# ML estimates for materials that may not exist (not first-principles results)

At the ML-r²SCAN+rVV10 level, amorphous GeSiSeS (atomic ratio Ge:Si:Se:S = 33:38:19:10) (remark: a learned potential made the glass) shows an average nearest-neighbor bond length of 2.377 Å.